Task: estimate the ML-r2SCAN result for melt-quenched amorphous Al17.1Si12.6Ba12.1La3.1O30.3N24.8 (remark: a learned potential made the glass).
Answer: static dielectric constant ε_0 12.3

Task: estimate the ML-r2SCAN result for melt-quenched amorphous Ti30.8La3O66.2 (remark: a learned potential made the glass).
Answer: static dielectric constant ε_0 32.0

Task: estimate the ML-r2SCAN result for melt-quenched amorphous germanium-arsenic-antimony-selenium (9 at.% Ge, 22 at.% As, 49 at.% Sb and 20 at.% Se) (remark: a learned potential made the glass).
Answer: static dielectric constant ε_0 32.3

Q: What does ML-r2SCAN give for melt-quenched amorphous germanium-tellurium-selenium-sulfur (35 at.% Ge, 23 at.% Te, 22 at.% Se and 20 at.% S) (remark: a learned potential made the glass)?
A: The static dielectric constant ε_0 is 12.8.

Q: What does ML-r2SCAN give for melt-quenched amorphous silicon-antimony-selenium (16 at.% Si, 24 at.% Sb and 60 at.% Se) (remark: a learned potential made the glass)?
A: The static dielectric constant ε_0 is 13.5.

Task: estimate the ML-r2SCAN result for melt-quenched amorphous germanium-antimony-oxygen (32 at.% Ge, 27 at.% Sb and 41 at.% O) (remark: a learned potential made the glass).
Answer: static dielectric constant ε_0 20.9

Task: estimate the ML-r2SCAN result for melt-quenched amorphous In23.4Zn11.9Mg8.8O55.8 (remark: a learned potential made the glass).
Answer: static dielectric constant ε_0 14.1

Task: estimate the ML-r2SCAN result for amorphous As37Sb63 (remark: a learned potential made the glass).
Answer: static dielectric constant ε_0 35.4

Q: What does ML-r2SCAN give for melt-quenched amorphous Te20.5Bi15.4O64.1 (remark: a learned potential made the glass)?
A: The static dielectric constant ε_0 is 25.4.

Q: What does ML-r2SCAN give for melt-quenched amorphous Te23.3Ge10O66.7 (remark: a learned potential made the glass)?
A: The static dielectric constant ε_0 is 16.4.

Q: What does ML-r2SCAN give for amorphous Si79Zr21 oxynitride with 51% N (remark: a learned potential made the glass)?
A: The static dielectric constant ε_0 is 9.5.

Q: What does ML-r2SCAN give for melt-quenched amorphous Te17.7Hf15.7O66.7 (remark: a learned potential made the glass)?
A: The static dielectric constant ε_0 is 16.9.

Task: estimate the ML-r2SCAN result for melt-quenched amorphous Si26.5Ta4.5B3.4O57.7N7.9 (remark: a learned potential made the glass).
Answer: static dielectric constant ε_0 5.25

Task: estimate the ML-r2SCAN result for amorphous Te49Bi39Hf12 oxide (remark: a learned potential made the glass).
Answer: static dielectric constant ε_0 23.0

Q: What does ML-r2SCAN give for melt-quenched amorphous Ta21.7Ti4.5Si3.6O70.3 (remark: a learned potential made the glass)?
A: The static dielectric constant ε_0 is 17.0.

Q: What does ML-r2SCAN give for amorphous Ge56Ba44 oxide (remark: a learned potential made the glass)?
A: The static dielectric constant ε_0 is 11.3.

Task: estimate the ML-r2SCAN result for melt-quenched amorphous Sn18.8Zn10.3Hf7.7O63.2 (remark: a learned potential made the glass).
Answer: static dielectric constant ε_0 15.6

Task: estimate the ML-r2SCAN result for melt-quenched amorphous Ta14.8Si10.2Ge5.9O69.1 (remark: a learned potential made the glass).
Answer: static dielectric constant ε_0 9.4

Task: estimate the ML-r2SCAN result for melt-quenched amorphous W21.2P4.3O74.5 (remark: a learned potential made the glass).
Answer: static dielectric constant ε_0 10.6

Q: What does ML-r2SCAN give for melt-quenched amorphous Ta20.4Zr7.5Hf2.1O70.1 (remark: a learned potential made the glass)?
A: The static dielectric constant ε_0 is 19.8.

Q: What does ML-r2SCAN give for amorphous Sc46Al28Bi26 oxide (remark: a learned potential made the glass)?
A: The static dielectric constant ε_0 is 18.9.

Task: estimate the ML-r2SCAN result for melt-quenched amorphous P16.7Al16.7O66.7 (remark: a learned potential made the glass).
Answer: static dielectric constant ε_0 5.03

Q: What does ML-r2SCAN give for melt-quenched amorphous Al14.7La11.7Si11.3O62.3 (remark: a learned potential made the glass)?
A: The static dielectric constant ε_0 is 11.7.

Q: What does ML-r2SCAN give for amorphous Lu44Ba36Ge20 oxide (remark: a learned potential made the glass)?
A: The static dielectric constant ε_0 is 13.5.

Task: estimate the ML-r2SCAN result for melt-quenched amorphous Ta21.6Si6.6In1.8O70 (remark: a learned potential made the glass).
Answer: static dielectric constant ε_0 13.6

Task: estimate the ML-r2SCAN result for melt-quenched amorphous Hf14.6Nb10.1Si7O68.4 (remark: a learned potential made the glass).
Answer: static dielectric constant ε_0 14.6

Q: What does ML-r2SCAN give for melt-quenched amorphous gallium-germanium-sulfur (29 at.% Ga, 9 at.% Ge and 62 at.% S) (remark: a learned potential made the glass)?
A: The static dielectric constant ε_0 is 9.3.

Q: What does ML-r2SCAN give for melt-quenched amorphous Si22Ge8.5Al3.4O66.1 (remark: a learned potential made the glass)?
A: The static dielectric constant ε_0 is 4.43.

Task: estimate the ML-r2SCAN result for amorphous Cr81P19 oxide (remark: a learned potential made the glass).
Answer: static dielectric constant ε_0 10.2

Task: estimate the ML-r2SCAN result for melt-quenched amorphous Hf19.3Ge14O66.7 (remark: a learned potential made the glass).
Answer: static dielectric constant ε_0 13.4

Task: estimate the ML-r2SCAN result for melt-quenched amorphous Zn30.4Ga13.8In1.8O53.9 (remark: a learned potential made the glass).
Answer: static dielectric constant ε_0 12.3

Task: estimate the ML-r2SCAN result for amorphous Si58P28Al14 oxide (remark: a learned potential made the glass).
Answer: static dielectric constant ε_0 4.13